Estimates from a network trained on simulations for real and hypothetical materials (not calculations)

With ML-DFT-r2SCAN, we obtain for Ta4NbRu3 (P4/mmm, no. 123) a colour CIELAB (L*) of 81.2.